Estimates, from a fitted model

# ML-estimated band gap E_g [eV]
N0.8O0.2 (Fd-3m) 5.0
SbSe0.5S0.5Co 0.40
Cs4CdSb2Cl12 3.1
NdIn3Se2.4S3.6 1.1
Mo0.66W0.34O2 0.8
Cs3.75Tl0.25HgSe4HO0.5 (P2_1/c, No. 14) 1.6
BPdS 1.4
AlHgPS 2.0
GeS5 (Cmcm, No. 63) 2.3
KMn0.42Pd0.58F3 2.9
Nb0.11Ti0.89S2 0.56
Na3ErO2 1.7
Ca6Yb2Ga4Cl4O13 3.7
Li0.3Cu1.7SnS3 1.1
Zn0.43Mg0.57Ga2O4 4.8
LaSiAg2P3 0.9